# Neural-network predictions

Formula	Space group	Case	Method	Remark	Result
cubic SiC₂N₄(100) grown on cubic Si(111)	-	-	ML-r2SCAN+rVV10 with HSE06 band edges	-	band offset VBM(film) − VBM(substrate) -2.1 eV
Si₅H₅Cl₂LiNO	P2₁/c	-	ML-r2SCAN+rVV10	-	B0 15 GPa
Ga₄AuCu₃Sr₂(100) surface	P4̄m2	-	ML-DFT-r2SCAN	-	ΔE_ads(CO) at the r²SCAN level -1.0 eV
I in Ag at 600 K	-	-	ML-DFT-r2SCAN	-	Gibbs free energy of grain boundary segregation -0.6 eV
Ru₂B₃ on a Si(111) substrate, with Sn segregated at the interface	-	-	ML-DFT-r2SCAN	-	interfacial energy 0.9 J/m^2
Pd	Fm-3m	dilute Sn solute	ML-DFT-r2SCAN	-	heat of solution ΔH_sol from the pure element -2.0 eV
LaScAs2	R-3m	-	ML-DFT-r2SCAN	-	unscreened plasma frequency 1.6 eV
MgV2Ni3O12	C2	at 300 K	ML-DFT-r2SCAN	-	isotopically pure lattice thermal conductivity 5 W/(m·K)
ZrAg₂Sr₂Te₅	Pc	-	ML-DFT-r2SCAN	-	effective hole mass 0.5 m_0
Pm-3m BaZrO3(110) on P3221 SiO2(10-10)	-	-	ML-r2SCAN+rVV10	this method failed a lab check	W_sep 3.2 J/m^2
Bi3O2Se3	I4/mmm	Br on Se's site	an ML model of the study of a defect (r2SCAN+rVV10, against HSE06's band edges)	further charges may be stable	E_f(defect) at EF = (EV + EC)/2 for the most favorable chemical potentials 0.4 eV
Sn₂PtK	Cmcm	neutral Sn monovacancy, Sn-rich chemical potentials	ML-r2SCAN+rVV10	-	defect formation energy 1.3 eV
crystalline Ti₃ZrC₄ electrode on amorphous Al₂O₃	-	-	ML-DFT-r2SCAN	a learned potential made the glass	work of separation with slabs frozen at the interface geometry 1.5 J/m^2
Fe₃P₆O₂₀(100) surface	C222₁	from the bulk band edges	ML-DFT-r2SCAN	-	valence band maximum below the vacuum level 8.4 eV
Pb₂Ag₂V₂K₂O₁₁	P6̄	-	ML-DFT-HSE06	-	estimated energy band gap 2.1 eV
KGeAsTe₃	P2₁/m	temperature: 300 K	ML-r2SCAN+rVV10	-	isotopically pure lattice thermal conductivity 0.8 W/(m·K)